Rough figures, taken from calculations and perturbed at random

GaN, Ca–Ca complex (Ca_Ga–Ca_Ga)
functional: approximate HSE06
pairing energy (energy released on pairing) for (Ca_Ga–Ca_Ga)[-] formed from Ca_Ga[-] + Ca_Ga[0]: 0.28 eV

hexagonal GeO2, Hf–vacancy complex (Hf_Ge–v_O)
functional: approximate HSE06
pairing energy (energy released on pairing) for neutral pair from neutral constituents: -0.75 eV

α-quartz SiO2 (P3221), S on O's site next to interstitial F
functional: approximate HSE06
remark: F_i can rearrange into a lower defect
pairing energy (energy released on pairing) for (S_O–F_i)[0] formed from S_O[0] + F_i[0]: 1.91 eV

Si, Se–H complex (Se_Si–H_i)
functional: approximate HSE06
pairing energy (energy released on pairing) for (Se_Si–H_i)[+] formed from Se_Si[0] + H_i[+]: 1.78 eV

HfZrO4 (Pc), F on O's site next to Mg on Hf's site, an ordered alloy
functional: approximate HSE06
remark: the host may rearrange around Mg_Hf(0)
pairing energy (energy released on pairing) for neutral pair from neutral constituents: 5.38 eV

corundum (Al2O3), Si–vacancy complex (Si_Al–v_O)
functional: approximate HSE06
remark: Si_Al–v_O can rearrange into a lower defect
pairing energy (energy released on pairing) for (Si_Al–v_O)[+] formed from Si_Al[+] + v_O[0]: 0.42 eV

anatase TiO2 (I41/amd), Al on Ti's site next to Nb on Ti's site
functional: approximate HSE06
remark: the host may rearrange around Al_Ti–Nb_Ti(+2); the host may rearrange around Al_Ti(+1)
pairing energy (energy released on pairing) for Fermi level at the host's own trapped hole's level: 0.01 eV

β-Ga2O3 (C2/m), Cl–Cl complex (Cl_O–Cl_O)
functional: approximate HSE06
pairing energy (energy released on pairing) for Fermi level at the host's own trapped hole's level: -0.14 eV